Predictions of a model fitted to DFT.

[ML-r2SCAN+rVV10] trigonal HgICl6 (space group P3112), (2-1-14) face: ionization energy = 6.93 eV
[ML-DFT-r2SCAN] BiInTe3 (space group Cmc21), (010) surface: ionization energy = 5.45 eV
[ML-DFT-r2SCAN] monoclinic V2Sc3O8 (space group P21/c), (100) face: ionization energy = 3.69 eV
[ML-DFT-r2SCAN] triclinic MnCsO2 (space group P-1), (01-1) face: ionization energy = 2.08 eV
[ML-DFT-r2SCAN] hexagonal ScRb3Si2O7 (space group P63/mmc), (10-13) face: ionization energy = 3.83 eV
[ML-DFT-r2SCAN] monoclinic La4SrSi3O13 (space group P21), (011) face: ionization energy = 5.39 eV
[ML-r2SCAN+rVV10] LiGa3P2Se2 (space group Fmm2), (010) surface: ionization energy = 5.54 eV
[ML-DFT-r2SCAN] RhSnCl5 (space group P212121), (110) surface: ionization energy = 7.09 eV
[ML-DFT-r2SCAN] monoclinic Sn4Ca5Sr5As12 (space group Pm), (11-1) face: ionization energy = 3.76 eV
[ML-r2SCAN+rVV10] hexagonal ZnCsAs (space group P-6m2), (0001) face: ionization energy = 1.21 eV
[ML-r2SCAN+rVV10] monoclinic NbBaKSe4 (space group P21/m), (100) face: ionization energy = 5.18 eV
[ML-r2SCAN+rVV10] KSnS4 (space group P21/c), (10-2) surface: ionization energy = 4.77 eV